Estimates, from a fitted model

For each compound: ML-estimated Young's modulus [GPa]; ML-estimated Debye temperature [K]; ML-estimated bulk modulus [GPa]; ML-estimated formation enthalpy [eV/atom]
LaY2NbO7, 187 475 127 -3.65
Cl0.08Nb0.92, 121 278 169 -0.15
Cr2Cu4Cl, 105 294 94 -0.17
FeCoPd0.1Ni0.9, 173 397 177 -0.08
Ca2In2O5, 126 397 125 -2.49
Pt4Sb8.34Sn3.66, 106 214 94 -0.44
Tm1.8Lu0.2O3, 185 390 152 -3.93
K6SnSe5, 21.1 171 17.1 -1.23
Ti2Fe2O7, 221 608 197 -2.57
Ti0.44W0.56C, 520 660 340 -0.56
ZrNbCSb, 214 388 160 -0.81
Cd2Ge, 66 231 59 0.01
Hf0.55Nb0.45B2, 559 755 265 -0.95
YbTiCuSe4, 65 214 65 -1.27
Dy2Mn3Cu9As7, 99 265 90 -0.43
Tm2MgGe2, 140 330 81 -0.80